Machine-learning estimates, not calculations

tetragonal CdSnP2 (110) grown on monoclinic As2Se3 (010) was studied in ML-predicted r2SCAN+rVV10, where its work per unit area to separate the interface into two free surfaces equals 0.38 J/m2.

Within ML-predicted r2SCAN+rVV10, hexagonal BaAg5 (11-21) grown on cubic RbI (110) (remark: this method failed a lab check: work of separation) is found to have a work per unit area to separate the interface into two free surfaces of 0.39 J/m2.

Within ML-predicted r2SCAN+rVV10, tetragonal WSi2 (110) grown on cubic LaB6 (111) is found to have a work per unit area to separate the interface into two free surfaces of 2.39 J/m2.

rhombohedral PdCoO2 (01-15) grown on rutile IrO2 (101) was studied in ML-predicted r2SCAN+rVV10, where its work per unit area to separate the interface into two free surfaces equals 2.09 J/m2.

hexagonal InGaO3 (11-20) grown on rhombohedral CuGaO2 (01-12) was studied in ML-predicted r2SCAN+rVV10, where its work per unit area to separate the interface into two free surfaces equals 1.09 J/m2.

Within ML-predicted r2SCAN+rVV10, I-4 ZnGa2Se4(100) on I-42m Cu2HgGeS4(001) is found to have a work per unit area to separate the interface into two free surfaces of 0.27 J/m2.

fcc Pt (111) grown on cubic Bi4Si3O12 (100) was studied in ML-predicted r2SCAN+rVV10 (remark: this method failed a lab check: work of separation), where its work per unit area to separate the interface into two free surfaces equals 1.26 J/m2.

Within ML-predicted r2SCAN+rVV10, P-3m1 Co2AlSi2(01-11) on Fm-3m CsF(100) (remark: this method failed a lab check: work of separation) is found to have a work per unit area to separate the interface into two free surfaces of 0.34 J/m2.

tetragonal AlInP2 (100) [zincblende (110)] grown on InSe (0001) (P-6m2) was studied in ML-predicted r2SCAN+rVV10, where its work per unit area to separate the interface into two free surfaces equals 0.21 J/m2.

tetragonal FeNi (001) grown on tetragonal SmSF (001) was studied in ML-predicted r2SCAN+rVV10 (remark: this method failed a lab check: work of separation), where its work per unit area to separate the interface into two free surfaces equals 2.04 J/m2.

Within ML-predicted r2SCAN+rVV10, trigonal SiTe2 (0001) grown on orthorhombic Zr2Se (010) is found to have a work per unit area to separate the interface into two free surfaces of 2.47 J/m2.

Fm-3m ErAs(100) on Pnma SrSnO3(101) was studied in ML-predicted r2SCAN+rVV10 (remark: this method failed a lab check: work of separation), where its work per unit area to separate the interface into two free surfaces equals 2.18 J/m2.

the rutile-type RuO2 (110)–Ce (001) interface was studied in ML-predicted r2SCAN+rVV10 (remark: this method has passed no lab check, and failed one on pairs that react), where its reversible work per unit area to separate the interface into two free surfaces equals 5.4 J/m2.

Within ML-predicted r2SCAN+rVV10, I4/mcm Ni2B(110) on Cmcm HfTe5(010) is found to have a work per unit area to separate the interface into two free surfaces of 1.79 J/m2.

Cmcm NiB(010) on Fm-3m Pt(100) was studied in ML-predicted r2SCAN+rVV10, where its work per unit area to separate the interface into two free surfaces equals 3.66 J/m2.

Within ML-predicted r2SCAN+rVV10, rhombohedral HgIn (11-20) grown on hexagonal LaSeF (10-12) (remark: this method failed a lab check: work of separation) is found to have a work per unit area to separate the interface into two free surfaces of 0.76 J/m2.